Within ML-r2SCAN with HSE06 band edges, a PtSn/Si(110) Schottky junction (remark: this method failed a lab check) is found to have an electron injection barrier of 0.7 eV.